Crystal, Symmetry, Functional, Estimated band gap [eV]
Y7ScBe4Se2S14, R3, ML-r2SCAN meta-GGA, 2.38